Formula & Symmetry & Functional & B$_{0}$ [GPa] \\
\hline
La$_{4}$SiTeSe$_{2}$ & P2/m & ML-r2SCAN+rVV10 & 66 \\